Predictions of a model fitted to DFT for materials that may not exist (not calculations)

With ML-r2SCAN, we obtain for (Sn,Ga)Ox-inserted amorphous SiO2/HfO2 (inserted cations: 75% Sn, 25% Ga) (remark: a learned potential made the glass; this method failed a lab check; the HfO2 is largely crystalline) a threshold shift of 0.019 V.
Calculations on (B,Y)Ox-inserted amorphous SiO2/HfO2 (inserted cations: 75% B, 25% Y) with ML-r2SCAN (remark: a learned potential made the glass; this method failed a lab check; the HfO2 is largely crystalline) yield a threshold shift of -0.229 V.
With ML-r2SCAN, we obtain for (Nd,Be)Ox-inserted amorphous SiO2/HfO2 (inserted cations: 75% Nd, 25% Be) (remark: a learned potential made the glass; this method failed a lab check; the HfO2 is largely crystalline) a threshold shift of -0.463 V.
Calculations on (Lu,B)Ox-inserted amorphous SiO2/HfO2 (inserted cations: 75% Lu, 25% B) with ML-r2SCAN (remark: a learned potential made the glass; this method failed a lab check; the HfO2 is largely crystalline) yield a threshold shift of -0.204 V.